ML-r²SCAN with HSE06 band edges gives PdGa in contact with InAs(110) (remark: this method failed a lab check) an E_c − E_F at the interface of -0.35 eV.

ML-DFT (r2SCAN) gives KLiMgTe₂ (02-21) (#156) an E_vac − E_VBM of 4.55 eV.

ML-DFT (r2SCAN) gives the C–Nd antisite pair in Nd2BC (#12) (charge: 0) an E_f (close antisite pair) of 7.32 eV.

ML-r²SCAN+rVV10 gives Cs4MnO4 (P42/nmc) a predicted bandgap of 0.49 eV.

ML-DFT (r2SCAN) gives Al₆Ti₁₀O₂₉ (#2) a static dielectric constant κ of 40.0.

ML-r²SCAN with hybrid band edges gives amorphous Y0.8Sr0.2O1.4 on GaN (remark: a learned potential made the glass; this method failed a lab check) a band offset CBM(Y₀.₈Sr₀.₂O₁.₄) − CBM(GaN) of 1.44 eV.

ML-DFT (r2SCAN) predicts that BaCu₂(AsO₄)₂ (#2) has an electronic part of the relative permittivity (ε_el) of 3.60.

ML-DFT (r2SCAN) predicts that a solid solution of zinc in rhodium at a temperature of 600 K has a GB segregation free energy of -0.24 eV.

ML-DFT (r2SCAN) gives Fe₃Rh (310) (#123) a surface energy per unit area of 2.61 J/m^2.

ML-r²SCAN+rVV10 with HSE06 band edges predicts that S-site Cl in Sb₂S₃ (#62) (in the growth that favours it most) (remark: further charges may be stable) has a formation energy (E_F = E_g/2) of 0.11 eV.

ML-hybrid DFT (HSE06) predicts that RbCaAlCl₆ (#149) has a predicted bandgap of 6.40 eV.

ML-r²SCAN+rVV10 with HSE06 band edges predicts that F-43m SiC(110) on Pnma Ca2SiO4(100) has a band offset VBM(SiC) − VBM(Ca₂SiO₄) of 2.02 eV.

ML-r²SCAN, quasi-harmonic to first order predicts that K₂Tl₃Ag₁₀S₁₅ (#115) has a mean linear thermal expansion coefficient at 300 K from r2SCAN of 13.2 10⁻⁶/K.

ML-DFT (r2SCAN) predicts that Cr₂SbAsSe₂ (110) (#2) has an E_vac − E_VBM of 5.00 eV.

ML-r²SCAN+rVV10 gives Cs₃GeI₅ (011) (#19) a surface energy per unit area of 0.18 J/m^2.

ML-r²SCAN+rVV10 with HSE06 band edges predicts that a film of RuAl(110) on ScN(001) has an E_c − E_F at the interface of -0.18 eV.